Values estimated by a neural network for materials that may not exist (not simulated directly)

When In3 Sc1 Te6 (#166) is calculated with ML-r²SCAN+rVV10, the mean linear CTE at room temperature is 12 ppm/°C.

When B3 Ba1 C2 N1 (#15) is calculated with ML-r²SCAN, quasi-harmonic to first order, the r2SCAN-calculated average linear thermal expansivity at room temperature is 5 ppm/°C.

When B1 Mn1 Pt1 (#62) is calculated with ML-r²SCAN, quasi-harmonic to first order, the r2SCAN-calculated average linear thermal expansivity at room temperature is 10 ppm/°C.

We ran ML-r2SCAN on B1 Mg8 Pt4 (#227) and found that its mean linear CTE at room temperature is 11 ppm/°C.

When Ca1 N1 (#225) is calculated with ML-r²SCAN, quasi-harmonic to first order, the r2SCAN-calculated average linear thermal expansivity at room temperature is 13 ppm/°C.

When Al1 Be1 In7 P10 (#216) is calculated with ML-r²SCAN+rVV10, the mean linear CTE at room temperature is 5 ppm/°C.

We ran ML-r²SCAN, quasi-harmonic to first order on C1 Se2 (#205) and found that its r2SCAN-calculated average linear thermal expansivity at room temperature is 23 ppm/°C.

When Ga1 Nb2 Zr1 (#63) is calculated with ML-r²SCAN, quasi-harmonic to first order, the r2SCAN-calculated average linear thermal expansivity at room temperature is 8 ppm/°C.

When V4Cr2Fe12RuPt2 (C2/m) is calculated with ML-r²SCAN, quasi-harmonic to first order, the r2SCAN-calculated average linear thermal expansivity at room temperature is 10 ppm/°C.

When Rh2In5 (P63/mmc) is calculated with ML-r²SCAN, quasi-harmonic to first order, the r2SCAN-calculated average linear thermal expansivity at room temperature is 13 ppm/°C.

When Ge1 Ti1 (#62) is calculated with ML-r²SCAN, quasi-harmonic to first order, the r2SCAN-calculated average linear thermal expansivity at room temperature is 10 ppm/°C.

When Ag1 Bi1 La2 S5 (#62) is calculated with ML-r²SCAN, quasi-harmonic to first order, the r2SCAN-calculated average linear thermal expansivity at room temperature is 14 ppm/°C.

When Cu19 Ge16 (#227) is calculated with ML-r2SCAN, the mean linear CTE at room temperature is 18 ppm/°C.

We ran ML-r2SCAN on In4 O12 Sr3 Zn3 (#84) and found that its mean linear CTE at room temperature is 9 ppm/°C.

We ran ML-r²SCAN, quasi-harmonic to first order on Sc3Al5O12 (Ia-3d) and found that its r2SCAN-calculated average linear thermal expansivity at room temperature is 8 ppm/°C.

We ran ML-r2SCAN on ordered Sn₀.₂₅Ge₀.₂₅Si₀.₅ (#24) and found that its mean linear CTE at room temperature is 5 ppm/°C.

When BaAg2ZnF6 (P21/c) is calculated with ML-r2SCAN, the mean linear CTE at room temperature is 19 ppm/°C.

We ran ML-r²SCAN, quasi-harmonic to first order on Co1 O2 (#58) and found that its r2SCAN-calculated average linear thermal expansivity at room temperature is 6 ppm/°C.

We ran ML-r²SCAN, quasi-harmonic to first order on Ba1 Be1 Ca2 O4 (#87) and found that its r2SCAN-calculated average linear thermal expansivity at room temperature is 13 ppm/°C.

We ran ML-r²SCAN, quasi-harmonic to first order on Bi2 O4 Zn1 (#91) and found that its r2SCAN-calculated average linear thermal expansivity at room temperature is 10 ppm/°C.

We ran ML-r²SCAN, quasi-harmonic to first order on O5 V1 Zn2 (#62) and found that its r2SCAN-calculated average linear thermal expansivity at room temperature is 4 ppm/°C.

We ran ML-r²SCAN, quasi-harmonic to first order on O12 P3 Sb2 (#148) and found that its r2SCAN-calculated average linear thermal expansivity at room temperature is 8 ppm/°C.

We ran ML-r²SCAN, quasi-harmonic to first order on CoTe4PtAu (Pccm) and found that its r2SCAN-calculated average linear thermal expansivity at room temperature is 11 ppm/°C.

When O16 Sn7 Zr1 (#71) is calculated with ML-r2SCAN, the mean linear CTE at room temperature is 3 ppm/°C.

When Mn2 Ni3 Pd4 (#139) is calculated with ML-r²SCAN, quasi-harmonic to first order, the r2SCAN-calculated average linear thermal expansivity at room temperature is 13 ppm/°C.

When In2 Mg1 O4 (#74) is calculated with ML-r²SCAN, quasi-harmonic to first order, the r2SCAN-calculated average linear thermal expansivity at room temperature is 6 ppm/°C.

We ran ML-r2SCAN on N3Ge (Pm-3n) and found that its mean linear CTE at room temperature is 13 ppm/°C.

We ran ML-r²SCAN, quasi-harmonic to first order on Co5Se8 (P-3m1) and found that its r2SCAN-calculated average linear thermal expansivity at room temperature is 12 ppm/°C.

When ordered Sr₀.₅Ca₀.₅EuH₂F₂ (#141) is calculated with ML-r²SCAN, quasi-harmonic to first order, the r2SCAN-calculated average linear thermal expansivity at room temperature is 19 ppm/°C.

When B2 Co1 Mn1 (#25) is calculated with ML-r²SCAN, quasi-harmonic to first order, the r2SCAN-calculated average linear thermal expansivity at room temperature is 9 ppm/°C.

When Sc4 Si1 Te4 (#12) is calculated with ML-r²SCAN+rVV10, quasi-harmonic to first order, the r2SCAN-calculated average linear thermal expansivity at room temperature is 12 ppm/°C.

When Al1 As2 Li1 Rb2 (#72) is calculated with ML-r²SCAN+rVV10, quasi-harmonic to first order, the r2SCAN-calculated average linear thermal expansivity at room temperature is 22 ppm/°C.